# Machine-learning estimates for possibly hypothetical materials

We ran ML-r2SCAN on Nb5O6 (P6_3/mcm, #193) (remark: without LO-TO splitting) and found that its ω_max(Γ) is 646 cm-1.